Output of a DFT surrogate:

crystal & space group & system & theory & electron affinity [eV] \\
\hline
Na4TeO5(100) surface & I4 & from the bulk band edges & ML-r2SCAN & 2.3 \\
La6IrO12 (lanthanum iridium oxide) & R-3 & (11-20) surface plane, from the bulk band edges & ML-HSE06 & 2.1 \\
MgTeO3 & P21/c & (001) surface, from the bulk band edges & ML-HSE06 & 1.7 \\
AgCrP2O7 & P21/c & (10-1) surface, from the bulk band edges & ML-r²SCAN+U & 3.8 \\
TiO2 & P42/mnm & (100) surface, from the bulk band edges & ML-HSE06 & 5.2 \\
Ag2CdSiTe2S2(101) surface & Fmm2 & from the bulk band edges & ML-r²SCAN+rVV10 & 4.7 \\
strontium orthogermanate(100) surface & Pnma & from the bulk band edges & ML-r2SCAN & 0.5 \\
MgCa3Te4 (magnesium calcium telluride) & Pmn2_1 & (110) surface plane, from the bulk band edges & ML-HSE06 & 2.5 \\
barium manganese tungstate(001) surface & P2_1/c & from the bulk band edges & ML-r²SCAN+U & 0.8 \\
SrC2O2P2 & R3c & (11-20) surface, from the bulk band edges & ML-HSE06 & 1.3 \\
Sr2Cu2CoO2Se2(105) surface & I4/mmm & from the bulk band edges & ML-HSE06 & 2.2 \\
Zn2SeAs4 & Pnma & (001) surface, from the bulk band edges & ML-HSE06 & 3.9 \\
Ca4PdO6 (calcium palladium oxide) & R-3c & (10-14) surface plane, from the bulk band edges & ML-r2SCAN & 1.8 \\
RbNb4W3O11F11 & Pca21 & (010) surface, from the bulk band edges & ML-HSE06 & 4.0 \\
BiTaSe4 & Pnna & (101) surface, from the bulk band edges & ML-HSE06 & 4.5 \\
GaYO3 (gallium yttrium oxide) & R32 & (0001) surface plane, from the bulk band edges & ML-HSE06 & 0.9 \\